1. Co(Tc) alloy at 600 K: ML-r²SCAN grain boundary segregation free energy -0.24 eV